Rough figures, taken from calculations and perturbed at random

| Crystal | Symmetry | Case | Functional | Remark | Result |
|---|---|---|---|---|---|
| fcc Cu | No. 225 | diffusion of the Zr_{Cu}-Va_{Cu} complex | approximate r²SCAN | - | three-dimensional migration energy 1.26 eV |
| zincblende GaP | No. 216 | Ge hopping between interstitial positions, doubly positive | approximate HSE | - | three-dimensional migration energy 1.28 eV |
| α-quartz GeO₂ | No. 152 | F hopping between interstitial positions, singly negative | approximate HSE | - | energy barrier for migration along [0 0 1] 0.27 eV |
| zincblende GaSb | No. 216 | H hopping between interstitial positions, singly positive | approximate HSE | - | three-dimensional migration energy 0.73 eV |
| garnet Y₃Al₅O₁₂ | No. 230 | Ge hopping between interstitial positions, doubly positive | approximate HSE | - | energy barrier for migration along [1 1 1̄] 0.94 eV |
| θ-Al₂O₃ | No. 12 | Hf hopping between interstitial positions, net charge +4 | approximate HSE | The lowest form distorts the whole of the smaller supercell, so paths through it had only the larger one's lighter search; In r2SCAN a form with the displaced host atom further from the guest, or the host further rearranged, lies up to 0.3 eV below the lowest compact form | energy barrier for migration along [0 1 0] 2.28 eV |
| 3C-SiC | No. 216 | P hopping between interstitial positions, triply positive | approximate HSE | In r2SCAN a form with the displaced host atom further from the guest, or the host further rearranged, lies up to 0.5 eV below the lowest compact form | three-dimensional migration energy 1.93 eV |
| zincblende ZnSe | No. 216 | Sb hopping between interstitial positions, triply positive | approximate HSE | - | three-dimensional migration energy 0.43 eV |
| zincblende InP | No. 216 | Zr hopping between interstitial positions, net charge +4 | approximate HSE | - | three-dimensional migration energy 2.45 eV |
| β-Ga₂O₃ | No. 12 | Si hopping between interstitial positions, net charge +4 | approximate HSE | In r2SCAN a form with the displaced host atom further from the guest, or the host further rearranged, lies up to 0.2 eV below the lowest compact form | energy barrier for migration along [0 0 1] 1.15 eV |